ML-hybrid DFT (HSE06) predicts that CsHfHgAsS12 (space group No. 11) has an ε_inf of 4.89.
ML-r2SCAN with HSE06's shift gives Ga0.1Ge0.19Te0.34S0.37 glass (remark: a learned potential made the glass; this method failed a lab check) a predicted Tauc gap of 0.90 eV.
ML-DFT (r2SCAN) gives Al4C3 (space group No. 166) an ε_elec from r2SCAN of 7.18.
ML-r2SCAN on a learned potential's paths gives K migration by the interstitial mechanism in KTa3O8 (space group C2/c) (charge: 1, path: the easiest) an activation barrier for hopping of 1.02 eV.
ML-r2SCAN, quasi-harmonic to first order gives MgPt5P (space group No. 123) an average linear CTE at room temperature (r2SCAN) of 9.4 10⁻⁶/K.
ML-DFT (r2SCAN) predicts that GeZn2Cu (space group No. 63) has a bare plasma frequency ωpl of 6.22 eV.
ML-r2SCAN with hybrid band edges predicts that lanthanum disilicate/1L-WS2 (remark: a learned potential made the glass; this method failed a lab check) has an electron tunneling barrier of 3.00 eV.
ML-r2SCAN+rVV10 gives monolayer Bi2Se3 on NiTe2 an unrelaxed W_sep of 0.29 J/m².